{"formula": "I41/amd YSi2(103) on P42/mnm TiO2(100)", "xc": "ML-r2SCAN+rVV10 with HSE06 band edges", "remark": "this method failed a lab check", "electron injection barrier [eV]": 0.48}
{"formula": "ZnAl2ZrN4", "sg": "I-42m", "xc": "ML-r2SCAN", "optical dielectric constant calculated with r2SCAN": 5.47}
{"formula": "Cs2NaTiBi2", "sg": "Ibam", "xc": "ML-r2SCAN+rVV10", "me* [m₀]": 1.34}
{"formula": "ZnIn2As2Te", "sg": "P3m1", "xc": "ML-r2SCAN+rVV10", "estimated energy band gap [eV]": 0.35}
{"formula": "Ca2Ag5", "sg": "Ibam", "case": "(1 1 2)-oriented surface", "xc": "ML-r2SCAN", "E_vac − EF [eV]": 3.35}
{"formula": "SrYMgTaO6", "sg": "Pc", "case": "Sr vacancy, in the growth that favours it most", "xc": "ML-r2SCAN with HSE06 band edges", "remark": "further charges may be stable", "formation energy with the Fermi level at midgap [eV]": 0.46}
{"formula": "Th2MnSi3", "sg": "Imm2", "xc": "ML-r2SCAN", "estimated energy band gap [eV]": 0.00}
{"formula": "V7Al", "sg": "R-3m", "xc": "ML-r2SCAN", "formation energy from the elements [eV atom⁻¹]": -0.09}
{"formula": "Ni5Pt2Sb", "sg": "Fmmm", "xc": "ML-r2SCAN", "formation energy from the elements [eV atom⁻¹]": -0.08}
{"formula": "Sc3ZnCd3GaS10", "sg": "R3", "xc": "ML-r2SCAN+rVV10, quasi-harmonic to first order", "αV/3 at room temperature (r2SCAN) [ppm/°C]": 5.9}
{"formula": "NH4Tl3Ca4Cl12", "sg": "P-1", "xc": "ML-HSE06", "estimated energy band gap [eV]": 5.33}
{"formula": "YMgPO2N2", "sg": "Pnma", "xc": "ML-r2SCAN, without spin-orbit coupling, over all directions", "me* [m₀]": 0.73}
{"formula": "Zr8OI2", "sg": "C2/m", "case": "(010) surface", "xc": "ML-r2SCAN", "surface energy per unit area [J/m²]": 1.08}
{"formula": "NbV3S8", "sg": "Pmm2", "xc": "ML-r2SCAN+rVV10", "Drude plasma frequency [eV]": 0.78}
{"formula": "HgGa2O4", "sg": "I-4", "case": "temperature: 300", "xc": "ML-r2SCAN", "isotope-pure κph at room temperature, averaged over directions (BTE, r2SCAN) [W/(m·K)]": 2.25}
{"formula": "Ac2YBiB", "sg": "Cmcm", "xc": "ML-r2SCAN", "shear elastic modulus [GPa]": 27.5}
{"formula": "Ti5Sn3 on Si(111)", "xc": "ML-r2SCAN with HSE06 band edges", "remark": "this method failed a lab check", "electron injection barrier [eV]": 0.34}
{"formula": "MnTeI", "sg": "I-4m2", "xc": "ML-r2SCAN", "formation energy from the elements [eV atom⁻¹]": -0.49}
{"formula": "amorphous tantalum aluminum oxynitride (Al/(Ta+Al) = 0.38, N/(N+O) = 0.33)", "xc": "ML-r2SCAN", "remark": "a learned potential made the glass", "formation energy per atom [eV atom⁻¹]": -2.26}
{"formula": "a-Si0.5Mg0.46Ge0.04O1.54", "xc": "ML-r2SCAN+rVV10", "remark": "a learned potential made the glass", "Young's modulus [GPa]": 93}
{"formula": "Ba5Sb2OS", "sg": "P4/mmm", "xc": "ML-HSE06", "estimated energy band gap [eV]": 1.13}
{"formula": "a-Te0.48Ge0.38As0.14", "xc": "an ML model of a learned potential", "density [g/cm^3]": 5.26}
{"formula": "largely disordered Ni3Sr in contact with amorphous ZrO2", "xc": "ML-r2SCAN", "remark": "a learned potential made the glass; this method failed a lab check", "effective work function [eV]": 3.60}
{"formula": "C16H16N2La2Se", "sg": "P-1", "xc": "ML-r2SCAN+rVV10", "hole mass [m₀]": 6.4}
{"formula": "AgMgGe22O46", "sg": "P-1", "xc": "ML-r2SCAN", "formation energy from the elements [eV atom⁻¹]": -1.77}
{"formula": "C12H10S4O3", "sg": "P-1", "xc": "ML-r2SCAN+rVV10", "me* [m₀]": 5.6}
{"formula": "AuWO4", "sg": "P4_2/m", "xc": "ML-r2SCAN", "estimated energy band gap [eV]": 0.68}
{"formula": "Ca14MgTiIn7Cu18", "sg": "C2/c", "xc": "ML-r2SCAN", "Drude plasma frequency [eV]": 2.45}
{"formula": "Fe0.42Ti0.39Hf0.19 metallic glass", "xc": "ML-r2SCAN", "remark": "a learned potential made the glass; the modulus is about 15% above a fully relaxed glass's", "Young's modulus [GPa]": 96}
{"formula": "La3NiGa5", "sg": "P-62m", "case": "(11-20)-oriented surface", "xc": "an ML model of the study of adsorption in HSE06 (starting from r2SCAN's structures)", "adsorption energy E_ads of CO calculated with the HSE06 hybrid functional [eV]": -1.64}
{"formula": "Pm-3m YbPd(110) on Pnnm InS(010), fit 4", "xc": "ML-r2SCAN+rVV10", "remark": "this method failed a lab check", "work of separation [J/m²]": 1.97}
{"formula": "BaHfxTi1−xO3 (x = 0.25)–KTaxNb1−xO3 (x = 0.5) heterointerface, strained to PbHfO3 (001)", "xc": "an ML model of a dielectric-dependent hybrid+SOC", "remark": "this method failed a lab check", "valence-band edge of BaHf0.25Ti0.75O3 above that of KTa0.5Nb0.5O3 [eV]": -0.03}